Surrogate-model predictions for materials that may not exist:

formula & space group & method & surface formation energy [J m-2] \\
\hline
intermetallic MoCo (101) & P4/mmm, no. 123 & ML-r2SCAN meta-GGA & 2.7 \\